Predictions of a model fitted to DFT for possibly hypothetical materials.

When RbTlFe2CuCl10 (space group P1) is calculated with ML-r2SCAN+U+rVV10 (remark: without LO-TO splitting), the highest optical phonon frequency at Γ is 381 cm-1.

We ran ML-r2SCAN+rVV10 on Pd(111) on TaSi2(10−11) (C40 structure) (remark: this method failed a lab check) and found that its reversible work per unit area to separate the interface into two free surfaces is 4.4 J/m2.

We ran ML-HSE06+SOC on In0.0625Al0.625Ga0.3125N/In0.1875Al0.375Ga0.4375N on Mg0.1875Zn0.8125O(0001) (remark: this method failed a lab check) and found that its ΔEv (first layer relative to the second layer) is -0.2 eV.

We ran ML-r²SCAN on Na6Pb3P4S16 (space group R3m) and found that its direction-averaged phonon thermal conductivity of the isotopically pure crystal at 300 K from the Boltzmann transport equation with r2SCAN is 0.4 W m-1 K-1.

We ran ML-r²SCAN on glassy 62.2ZrO2-26.7HfO2-11.1La2O3 (mol%) (remark: a learned potential made the glass) and found that its static k value is 23.

We ran ML-r2SCAN+rVV10 on Zn(0001) on La2SiO5(100) (X1 oxyorthosilicate structure) (remark: this method failed a lab check) and found that its reversible work per unit area to separate the interface into two free surfaces is 0.8 J/m2.

We ran ML-HSE06 on Rb23Bi9O24 (space group Cm) and found that its estimated bandgap energy is 2.3 eV.

When the Hf2B2O7/4H-SiC interface is calculated with ML-r2SCAN with hybrid band edges (remark: a learned potential made the glass; this method failed a lab check), the CBO (insulator minus the semiconductor) is 1.6 eV.

When cubic La8GePt7O28 (space group Fd-3m) is calculated with ML-HSE06, the estimated bandgap energy is 2.6 eV.

When Ir(111) on top of Y2O3(110) is calculated with ML-r2SCAN+rVV10 with HSE06 band edges, the n-type Schottky barrier is 2.9 eV.

We ran ML-r2SCAN+rVV10 on Ag(111) on top of MgWO4(−111) (remark: this method failed a lab check) and found that its reversible work per unit area to separate the interface into two free surfaces is 0.6 J/m2.

We ran ML-HSE06 on monoclinic CsKLiBr3 (space group C2/m) and found that its estimated bandgap energy is 5.5 eV.

When amorphous SiO2/HfO2 with an oxide layer of 75% Lu and 25% Sc is calculated with ML-r²SCAN (remark: a learned potential made the glass; this method failed a lab check; the HfO2 is largely crystalline), the ΔVth is -0.22 V.

We ran ML-r²SCAN on the (210) surface plane of tetragonal Ni3Zr (space group P4/mmm) and found that its surface energy is 2.3 J/m2.

We ran ML-r²SCAN on glassy 81SiO2-19Ta2O5 (mol%) (remark: a learned potential made the glass) and found that its estimated band gap (tail states included) is 4.2 eV.

We ran ML-r2SCAN+rVV10 on tetragonal SrZrAs (space group P4/nmm) and found that its estimated bandgap energy is 0.0 eV.

When glassy 22Al2O3-40.2SiO2-37.8WO3 (mol%) is calculated with ML-r²SCAN (remark: a learned potential made the glass), the static k value is 6.1.

We ran ML-RPBE on the (112) surface plane of tetragonal Rh2ZrZn (space group I4/mmm) and found that its energy of adsorption of CO (GGA-RPBE) is -1.6 eV.

When amorphous Si69Sr18Ti8Ta5 oxide is calculated with ML-r²SCAN (remark: a learned potential made the glass), the per-atom formation energy is -3.0 eV atom⁻¹.

We ran an ML model of a dielectric-dependent hybrid+SOC on β-In0.5Ga1.5O3/β-Al0.25Ga1.75O3 on β-Al0.25In0.25Ga1.5O3(010) (remark: this method failed a lab check) and found that its ΔEv (first layer relative to the second layer) is 0.0 eV.

When a ZrCoBi(110) [F-43m]/Ag2MoO4(111) [Fd-3m] junction is calculated with ML-r2SCAN+rVV10 with HSE06 band edges, the ΔEv (film relative to the substrate) is 1.6 eV.

When glassy 70.1SiO2-16.9Sc2O3-13La2O3 (mol%) is calculated with ML-r2SCAN+rVV10 (remark: a learned potential made the glass), the gravimetric density is 3.7 g/cm3.

We ran ML-r²SCAN on tetragonal Ca4HfBiAsCl8O2 (space group I4/mmm) and found that its hole effective mass is 0.5 mₑ.

When Re(0001) on top of TiO2-terminated BaTiO3(001) is calculated with ML-r2SCAN+rVV10 with HSE06 band edges, the n-type Schottky barrier is 0.1 eV.

We ran ML-r2SCAN+rVV10 with HSE06 band edges on an Al vacancy in tetragonal Ag2YAlSe4 (space group I-4) (remark: further charges may be stable) and found that its donor level (1+/0) above Ev is 0.5 eV.

When glassy La0.56Al0.31Sr0.13O1.116N0.213 is calculated with ML-r2SCAN+rVV10 (remark: a learned potential made the glass), the modulus of elasticity in tension is 81 GPa.

When the (010) surface plane of orthorhombic RhPdGe2 (space group Pmn21) is calculated with ML-RPBE, the energy of adsorption of OH (GGA-RPBE) is -0.1 eV.

When orthorhombic Y3Ni2Be3Si3 (space group Imm2) is calculated with ML-r²SCAN, the ħω_p is 3.5 eV.

When monoclinic Pd6N2FeBe3 (space group Cm) is calculated with ML-r²SCAN, the shear elastic modulus is 57 GPa.

When substitutional S on the P site in orthorhombic FeP2 (space group Pnnm) (in the growth that favours it most) is calculated with ML-r2SCAN with HSE06 band edges (remark: further charges may be stable), the midgap formation energy is 0.2 eV.

We ran ML-r2SCAN+rVV10 on tetragonal HgCdZn2Te4 (space group I-4) (remark: without LO-TO splitting) and found that its highest optical phonon frequency at Γ is 180 cm-1.

We ran ML-r2SCAN+rVV10 with HSE06 band edges on PtTe/1L-MoSe2 (remark: this method failed a lab check) and found that its n-type Schottky barrier is 1.0 eV.